Approximate values from a learned model for known or invented materials (not calculations).

With ML-r2SCAN, we obtain for Sc4Ta2Sn3C3 in P-3m1 an atomisation energy per atom of 6.2 eV per atom. With ML-r2SCAN+rVV10, we obtain for the Ni(111)–ζ-Fe2N-structured Mo2C(111) interface an equilibrium interface separation d_eq of 1.5 angstrom.